Approximate values from a learned model for possibly hypothetical materials (not calculations).

| crystal | symmetry | system | method | remark | result |
|---|---|---|---|---|---|
| Mg₂BaO₃ | #164 | - | ML-r2SCAN | - | hole eff. mass 1.49 mₑ |
| amorphous Ga24Nb27Se22Te27 | - | - | ML-r2SCAN+rVV10 | a learned potential made the glass | Young's modulus of elasticity 47.1 GPa |
| Ca3Y2Sb4 | P41 | at 300 K | ML-r2SCAN | - | κL (isotopically pure) 1.78 W m-1 K-1 |
| film of largely disordered VHf on zirconia, interfacial oxygen 4.5 nm⁻² | - | - | ML-r2SCAN | a learned potential made the glass; this method failed a lab check | WF_eff 3.51 eV |